Estimates, from a fitted model

Columns: ML-estimated a lattice parameter [Å]; ML-estimated Debye characteristic temperature [K]; ML-estimated linear thermal expansion coefficient [10⁻⁶/K]
Fe4O7S3Si2 (I41/amd) is 6.8 430 7.7
Li₃MoCl₆ (P3̄1c) is 6.8 250 29.3
CaAl4 (P4/mbm) is 4.63 360 17.9
SrEr2NiO5 (P4/mbm) is 6.22 380 11.2
Rb3V3Ge2O13 (P-62m) is 9.2 390 11.5
RbLa7Ge8 (P63mc) is 9.1 260 13.8
SrMg₀.₄I₁.₆ (Fd3̄m) is 10.2 150 29.8
Cu8SbSn2 (R-3m) is 5.66 290 18.7
Nd₉Sb₅O₅ (P4/n) is 7.2 240 12.1
Zn5Ga2S8 (F-43m) is 5.94 320 7.7
SrCsTeCl (P4/nmm) is 4.88 160 28.4
K₂PrTiP₃S₁₂ (P2₁3) is 11.3 240 16.1
Ba₂Ta₂O₇ (Fd3̄m) is 7.6 370 10.6
Cu₀.₂₇Ag₀.₇₃Br (F4̄3m) is 6.6 120 18.2
LuZn₈Cr₄ (I4/mmm) is 7.8 350 15.6
Eu₀.₂₉La₁.₇₁Zr₂O₇ (Fd3̄m) is 11.6 500 8.6